Formula & Method & Remark & Young's modulus [GPa] \\
\hline
melt-quenched amorphous cobalt-zirconium-germanium-boron (65 at.% Co, 11 at.% Zr, 20 at.% Ge and 4 at.% B) & ML-r²SCAN & a learned potential made the glass; the modulus is about 15% above a fully relaxed glass's & 137 \\
glassy Si-Sr-Y-O (cation ratio Si:Sr:Y = 72:19:9) & ML-r2SCAN+rVV10 & a learned potential made the glass & 67 \\
amorphous Zr43Mg32N25 oxide & ML-r2SCAN+rVV10 & a learned potential made the glass & 116 \\
amorphous Si54Al46 oxynitride with 42% N & ML-r2SCAN+rVV10 & a learned potential made the glass & 170 \\
amorphous Ni45N36Cu19 & ML-r²SCAN & a learned potential made the glass; the modulus is about 15% above a fully relaxed glass's & 90 \\
glassy bismuth-arsenic-antimony-tellurium (42 at.% Bi, 23 at.% As, 6 at.% Sb and 29 at.% Te) & ML-r2SCAN+rVV10 & a learned potential made the glass & 27 \\
glassy Si$_{27}$Al$_{12.7}$Ti$_{1.2}$O$_{26.6}$N$_{32.5}$ & ML-r2SCAN+rVV10 & a learned potential made the glass & 182 \\
glassy Ta/Hf-doped ZrO$_2$ (11 cation % Ta and 10 cation % Hf) & ML-r2SCAN+rVV10 & a learned potential made the glass & 136 \\
glassy Ta-Zn-Bi-O (cation ratio Ta:Zn:Bi = 59:25:16) & ML-r2SCAN+rVV10 & a learned potential made the glass & 84 \\
glassy Ga-Sn-Zn-O (cation ratio Ga:Sn:Zn = 42:39:19) & ML-r2SCAN+rVV10 & a learned potential made the glass & 122 \\
glassy Ta-Y-Zr-O (cation ratio Ta:Y:Zr = 43:40:17) & ML-r2SCAN+rVV10 & a learned potential made the glass & 112 \\
amorphous Sn75Si14Al11 oxide & ML-r2SCAN+rVV10 & a learned potential made the glass & 119 \\
glassy Zn-Ga-Sn-O (cation ratio Zn:Ga:Sn = 47:34:19) & ML-r2SCAN+rVV10 & a learned potential made the glass & 108 \\
amorphous La60Zr21Ti13Nb6 oxide & ML-r2SCAN+rVV10 & a learned potential made the glass & 93 \\
glassy germanium-arsenic-selenium (11 at.% Ge, 12 at.% As and 77 at.% Se) & ML-r2SCAN+rVV10 & a learned potential made the glass & 13 \\
glassy (Hf$_{0.48}$Zr$_{0.44}$Te$_{0.08}$)O$_2$ & ML-r2SCAN+rVV10 & a learned potential made the glass & 132 \\
amorphous Si48S52 & ML-r2SCAN+rVV10 & a learned potential made the glass & 27 \\
glassy Ba$_{16.8}$Al$_{15}$Si$_{7.3}$B$_{6.4}$O$_{36.5}$N$_{18}$ & ML-r2SCAN+rVV10 & a learned potential made the glass & 65 \\
glassy Si$_{26.4}$Hf$_{11.3}$O$_{36.1}$N$_{26.2}$ & ML-r2SCAN+rVV10 & a learned potential made the glass & 138 \\
glassy Al/Sn-doped In$_2$O$_3$ (8 cation % Al and 7 cation % Sn) & ML-r2SCAN+rVV10 & a learned potential made the glass & 112 \\
glassy W-B-Si-O (cation ratio W:B:Si = 60:30:10) & ML-r2SCAN+rVV10 & a learned potential made the glass & 37 \\
melt-quenched amorphous iron-tantalum-phosphorus (63 at.% Fe, 8 at.% Ta and 29 at.% P) & ML-r²SCAN & a learned potential made the glass; the modulus is about 15% above a fully relaxed glass's & 156 \\
amorphous Si$_{0.54}$Ca$_{0.46}$O$_{x}$N$_{y}$ (N/(N+O) = 0.35) & ML-r2SCAN+rVV10 & a learned potential made the glass & 100 \\
glassy iron-carbon (11 at.% Fe and 89 at.% C, mass density 3.311 g cm⁻³) & ML-r2SCAN+rVV10 & a learned potential made the glass & 676 \\
glassy Bi-Ti-Pb-O (cation ratio Bi:Ti:Pb = 44:34:22) & ML-r2SCAN+rVV10 & a learned potential made the glass & 51 \\
amorphous In74Si23Mg3 oxide & ML-r2SCAN+rVV10 & a learned potential made the glass & 98 \\
glassy Zn/Ti-doped HfO$_2$ (13 cation % Zn and 9 cation % Ti) & ML-r2SCAN+rVV10 & a learned potential made the glass & 142 \\
glassy Al-Ga-Ti-O (cation ratio Al:Ga:Ti = 64:21:15) & ML-r2SCAN+rVV10 & a learned potential made the glass & 144 \\
amorphous Zn38As26In20Sn16 oxide & ML-r2SCAN+rVV10 & a learned potential made the glass & 92 \\
amorphous Hf$_{0.71}$Sc$_{0.29}$O$_{x}$N$_{y}$ (N/(N+O) = 0.43) & ML-r2SCAN+rVV10 & a learned potential made the glass & 158 \\
glassy germanium-silicon-selenium-sulfur (50 at.% Ge, 5 at.% Si, 25 at.% Se and 20 at.% S) & ML-r2SCAN+rVV10 & a learned potential made the glass & 38 \\
glassy Al-doped ZrO$_2$ (4 cation % Al) & ML-r2SCAN+rVV10 & a learned potential made the glass & 141 \\